Compound; Symmetry; System; Theory; Remark; Result
TiC; P63/mmc; -; ML-PBEsol + SOC; -; electrical resistivity at 300 K 19.8 μΩ cm
face-centered cubic Rh(111) on trigonal MgO2H2(0001); -; -; ML-r²SCAN+rVV10; this method failed a lab check; work per unit area to separate the interface into two free surfaces 0.48 J m-2
TmTi3ClO7; Cm; -; ML-r2SCAN; -; effective mass of electrons 3.2 m0
BaMg3O4 (100); Cmmm; -; ML-r2SCAN; -; surface energy γ 0.49 J m-2
BaCo3Ni4Rh4; P4mm; -; ML-r2SCAN; -; Drude plasma energy ħΩ_p 3.92 eV
amorphous Sb30Si16Se54; -; -; ML-r²SCAN+D3; a learned potential made the glass; energy of formation -0.23 eV atom⁻¹
Nb3Pt; Pm-3n; Nb vacancy (Va_Nb) diffusion, path: the easiest; ML-r²SCAN on a learned potential's paths; -; barrier height for migration 0.73 eV
Sr3Al6Te4O8; F-43m; -; ML-r²SCAN and PBEsol; -; static relative permittivity 9.6
Tl on GaP(110); -; -; ML-r2SCAN; -; interface energy per unit area 0.86 J m-2
Sr2SnSiP4; I-4; Ni on Sn's site; ML-r²SCAN with HSE06 band edges; further charges may be stable; (0/−1) thermodynamic transition level above the valence band edge 0.55 eV
C15H12Mg2OS; P-1; -; ML-HSE06; -; predicted band gap 3.68 eV
Sc4As2Se3 (20-1); C2/m; -; ML-r²SCAN+rVV10; -; surface energy γ 0.65 J m-2
RhGa (110); Immm; -; ML-r2SCAN; -; surface energy γ 1.41 J m-2
C13H18Ir4S; P-1; -; ML-r²SCAN+rVV10; -; effective mass of electrons 3.0 m0
KNaCaNbAs3; Pnma; -; ML-r2SCAN; -; valence-band hole effective mass 0.92 m0
2L-SbPO4; -; -; ML-r²SCAN+rVV10; this method failed a lab check; energy per unit area required to separate the layers 0.381 J m-2
GeZnF4; I41/a; interstitial Zn, defect formation energy minimized over growth conditions; ML-r²SCAN with HSE06 band edges; further charges may be stable; formation energy with the Fermi level at midgap 1.93 eV
Tb3Ir2Ge3; Cmcm; -; ML-r2SCAN; -; B0 117 GPa
ordered InAs0.75P0.25; Pmm2; Ge replacing As, defect formation energy minimized over growth conditions; ML-r²SCAN with HSE06 band edges; further charges may be stable; formation energy with the Fermi level at midgap 0.74 eV
AcP3O9 (111); C2221; -; ML-r2SCAN; -; surface energy γ 0.74 J m-2
ordered BeS0.25Se0.75; P-43m; antisite Se on the Be sublattice; ML-r²SCAN+rVV10 with HSE06 band edges; further charges may be stable; (+1/0) thermodynamic transition level above the valence band edge 0.93 eV
KNaAuSb; Pmmn; -; ML-r²SCAN and r²SCAN+rVV10; -; electronic contribution to the dielectric constant 9.5
Rb3Lu2Cl9; P-3m1; -; ML-r²SCAN+rVV10; without LO-TO splitting; maximum zone-center phonon frequency (no LO-TO splitting) 317 cm-1
Hg7Cd8TaSe8S8; P1; -; ML-r²SCAN+rVV10; -; predicted band gap 0.00 eV
Ba3BSbN2; Pnma; -; ML-r²SCAN+rVV10; -; enthalpy of formation -1.22 eV atom⁻¹
1L BiOI on a Pt(100) electrode; -; -; ML-r²SCAN+rVV10; -; unrelaxed interfacial cleavage energy 0.97 J m-2
cubic CsHgF3(110) deposited on cubic Si(111); -; -; ML-r²SCAN+rVV10 with HSE06 band edges; -; valence band offset (CsHgF3 relative to Si) -1.51 eV
P4/mmm CuAu(001) on Pn-3m Ag2O(100); -; -; ML-r²SCAN+rVV10; this method failed a lab check; work per unit area to separate the interface into two free surfaces 3.01 J m-2
AlAsP (P content 6.25%)/SiGe (Ge content 53.125%), pseudomorphic on Si0.75Ge0.25(001); -; -; ML-HSE06 + SOC; this method failed a lab check; valence band offset (AlAs0.9375P0.0625 relative to Si0.46875Ge0.53125) -0.72 eV
Cs2Ba2O3; R-3m; -; ML-r²SCAN+rVV10; -; predicted band gap 1.57 eV
GdSi2/AlN(10-10) interface; -; -; ML-r2SCAN; -; interface energy per unit area 1.31 J m-2
SiGe (Ge content 9.375%)/CdSSe (Se content 37.5%), pseudomorphic on Si0.5Ge0.5(001); -; -; ML-HSE06 + SOC; this method failed a lab check; conduction band offset (CdS0.625Se0.375 relative to Si0.90625Ge0.09375) -0.18 eV